Pt₅CaAs(2 0 1) [P4/mmm] | ML-DFT-r2SCAN | adsorption energy of H2O by r2SCAN -0.73 eV
bilayer LiBiO₂ | ML-r2SCAN+rVV10 (remark: this method failed a lab check) | work of separation 0.352 J/m²
Bi₃YP₄S₁₆(1 1̄ 1) [P1], from the bulk band edges | ML-r2SCAN+rVV10 | ionization potential 6.41 eV
solid solution of calcium in aluminum at a temperature of 450 K | ML-DFT-r2SCAN | free energy of segregation to grain boundaries -1.12 eV
ScTlTe₂ [R3̄m] | ML-DFT-HSE06 | electronic permittivity 10.1
CsAlH4 [P21/c], (10-2) surface | ML-DFT-r2SCAN | ionization potential 5.85 eV
glassy Zr₁₁P₁₁Te₃₆S₄₂ (at.%) | ML-r2SCAN+rVV10 (remark: a learned potential made the glass) | Young's modulus 20.7 GPa
diamond(001)–PdAs₂ interface | ML-DFT-r2SCAN | interface energy 4.36 J/m²